- La-Mg-Au-Ag compound La2MgAu4Ag3 (space group P-4m2, #115): ML-DFT-r2SCAN lowest plasmon 9.9 eV
- thallium manganese gallium telluride (Tl2Mn2GaTe5) (space group C2, #5): ML-DFT-r2SCAN Young's modulus 24.2 GPa
- platinum magnesium phosphide (Pt5MgP) (space group P4/mmm, #123): ML-DFT-r2SCAN elastic constant (C66) 143.8 GPa
- interface between Hf5Si3 and AlN (0001): ML-r²SCAN with HSE06 band edges (remark: this method failed a lab check) hole barrier 3.42 eV
- ZnSbAsAu8 (space group P3m1): ML-DFT-r2SCAN resistivity times mean free path along best axis 15.1 ×10⁻¹⁶ Ω m²
- potassium lanthanum thorium telluride (K3LaTh2Te6) (space group C2/m, #12): ML-r²SCAN+rVV10 formation energy with spin-orbit coupling -1.52 eV/atom
- gadolinium manganese arsenide (GdMn2As2) (space group I4/mmm, #139): ML-DFT-r2SCAN reflectance (450 nm) 39.5 %
- Sc2Ba3Te12S8 (space group R3m, #160): ML-DFT-r2SCAN net moment 0.000 μB per atom
- Ti-Rh-Bi-Cu compound Ti3Rh4Bi2Cu2 (space group I-42m, #121), (001) surface, from the bulk band edges: ML-DFT-r2SCAN electron affinity 3.74 eV
- Ca (111)/ZnGa2O4 (001) stack: ML-r²SCAN+rVV10 spacing 1.17 Å
- strontium yttrium oxide (Sr9Y2O12) (space group P-3m1, #164): ML-r²SCAN+rVV10 electron density of states mass 1.02 m_e
- La-Pd-Bi compound La3Pd8Bi (space group P-4, #81): ML-DFT-r2SCAN interband ε2 (0.75 eV) 40.8
- lithium chromium titanium sulfide (LiCrTiS4) (space group I212121, #24): ML-DFT-r2SCAN magnetisation 0.034 T
- interface between RuSb and SiGe (001): ML-r²SCAN with HSE06 band edges (remark: this method failed a lab check) hole barrier 0.28 eV
- LaCuNaGe2 (space group I-4m2): ML-DFT-r2SCAN reflectance (450 nm) 45.9 %
- Sn3Ca6Ba2GeS16 (space group P-1, #2), As_S defect, Δμ at the growth limit of lowest defect ΔHf: ML-r²SCAN+rVV10 with HSE06 band edges (remark: further charges may be stable) formation energy with Fermi level at valence band top (charge 0) 2.03 eV